Formula; Functional; Remark; Interfacial work of separation [J m-2]
monoclinic Ba2Bi2O5 (100)/orthorhombic SrV2O6 (101) junction, coincidence cell 2; ML-r²SCAN+rVV10; this method failed a lab check; 0.71